A fitted model's guesses for real and hypothetical materials

Formula & Space group & System & Functional & Remark & Result \\
\hline
Al$_{0.59}$Te$_{0.25}$Y$_{0.16}$O$_{1.625}$ glass & - & - & ML-HSE06 & a learned potential made the glass & estimated electronic gap counting tail states 4.37 eV \\
Pd$_{2}$As on 6H-SiC (0001) & - & - & ML-r²SCAN with HSE06 band edges & this method failed a lab check & φ$_{Bn}$ 1.23 eV \\
Hf2Fe3CoSi6B & P4/mmm & neutral Hf vacancy, Hf-rich & ML-r2SCAN & - & formation energy E$_{f}$ 3.27 eV \\
Ba$_{2}$SrLa$_{9}$Au$_{12}$ & Pm & - & ML-r2SCAN & - & Drude plasma frequency 2.71 eV \\
Ir & Fm$\bar{3}$m & dilute Hf impurity & ML-r2SCAN & - & impurity solution energy relative to its pure element -2.50 eV \\
InGa$_{4}$O$_{7}$ & Pmn2$_{1}$ & - & ML-r²SCAN+rVV10 & - & electron effective mass m* 3.2 m_0 \\
Y$_{2}$Ge$_{2}$O$_{5}$S$_{2}$ & I4/mmm & - & ML-r2SCAN & - & high-frequency dielectric constant 4.62 \\
TlHgGeSe$_{4}$ & C2/m & T = 300 K & ML-r2SCAN & - & isotopically pure lattice thermal conductivity 0.35 W/m·K \\
CsRbSnSe2Te & C2/m & - & ML-HSE06 & - & estimated band gap 2.23 eV \\
1L-ZrS$_{2}$ on a NiSi$_{2}$ (110) electrode & - & - & ML-r²SCAN+rVV10 & - & energy per unit area to separate the interface into unrelaxed slabs 0.39 J/m² \\
TlZnI$_{3}$ & P1 & - & ML-DD-RSH-CAM with spin-orbit coupling & - & estimated band gap 4.08 eV \\
C$_{14}$H$_{13}$N$_{5}$O$_{5}$S & P$\bar{1}$ & C vacancy (V$_\text{C}$), Δμ at the growth limit of lowest defect ΔH$_{f}$ & ML-r²SCAN with HSE06 band edges & further charges may be stable & defect formation energy at mid-gap 0.37 eV \\
Bi$_{8}$I$_{6}$ClO$_{8}$F & Amm2 & - & ML-r²SCAN+rVV10 & - & heat of formation -1.20 eV atom⁻¹ \\
Hf$_{3}$GeO$_{8}$ & I$\bar{4}$2m & N substituting for O (N$_\text{O}$), Δμ at the growth limit of lowest defect ΔH$_{f}$ & ML-r²SCAN with HSE06 band edges & further charges may be stable & defect formation energy at mid-gap 1.76 eV \\
(113) Hf$_{3}$Os$_{2}$Bi surface & P4/mmm & - & an ML model of the study of adsorption in HSE06+D4 (starting from r²SCAN's structures) & - & HSE06+D4 adsorption energy of hydrogen -1.08 eV \\
K$_{2}$NbPo$_{3}$H$_{3}$ & C2/c & - & ML-HSE06 & - & estimated band gap 0.85 eV \\
RaPa$_{4}$O$_{10}$ & I4/mmm & - & ML-r2SCAN & - & B$_{0}$ 180 GPa \\
LuZr$_{4}$In & P4/mmm & - & ML-r2SCAN & - & rigidity modulus 37.2 GPa \\
(100) Ba$_{4}$Ga$_{2}$Te$_{2}$S$_{5}$ surface & P4/mbm & from the bulk band edges & ML-r²SCAN+rVV10 & - & ionization potential (IP) 4.96 eV \\
As$_{22}$S$_{10}$Se$_{30}$Si$_{38}$ glass & - & - & ML-r²SCAN+D3 & a learned potential made the glass & estimated gap without tail states 1.90 eV \\
interface between Pd (111) and zinc blende-structured SiC (110) & - & - & ML-r²SCAN+rVV10 with HSE06 band edges & - & φ$_{Bn}$ 0.89 eV \\
Nb(110) on OsO2(101) (rutile structure) & - & - & ML-r²SCAN+rVV10 & this method failed a lab check & work of separation W$_{sep}$ 4.82 J/m² \\
CdSe/ZnMgTe (Zn content 31.25%) heterojunction, coherently strained to (110)-oriented GaSb & - & - & ML-HSE06 with spin–orbit coupling & this method failed a lab check & barrier height for holes going from CdSe to Zn$_{0.3125}$Mg$_{0.6875}$Te -0.48 eV \\
(110) MgMn$_{2}$Ga surface & I4/mmm & - & ML-r2SCAN & - & surface energy 1.21 J/m² \\
Ba$_{2}$Sr$_{3}$Al$_{5}$Sb$_{5}$O$_{25}$ & R3 & O diffusion via vacancies, ion charge: -2, path: the easiest & ML-r²SCAN on a learned potential's paths & - & diffusion barrier 0.99 eV \\
NbIr (100) deposited on Na$_{2}$Se (111) & - & - & ML-r²SCAN+rVV10 & this method failed a lab check & work of separation W$_{sep}$ 1.07 J/m² \\
monolayer Bi2Te3 on As(0001) & - & - & ML-r²SCAN+rVV10 with HSE06 band edges & this method failed a lab check & φ$_{Bn}$ -0.57 eV \\
interface between Zn (0001) and Al-terminated Ta$_{2}$AlC (0001) & - & - & ML-r²SCAN+rVV10 & this method failed a lab check & work of separation W$_{sep}$ 1.99 J/m² \\
LiYTl$_{2}$CuS$_{5}$ & Imm2 & - & ML-r2SCAN & - & estimated band gap 0.00 eV \\
amorphous Si60B29Ta11 oxide & - & - & ML-r²SCAN+rVV10 & a learned potential made the glass & volumetric mass density 2.75 g/cc \\
K2CeI6 & R-3 & - & ML-r²SCAN+rVV10 & - & effective mass (holes) 3.16 m_0 \\
CaHSO$_{4}$·2H$_{2}$O & Cc & - & ML-r²SCAN and r²SCAN+rVV10 & - & static dielectric constant 6.12 \\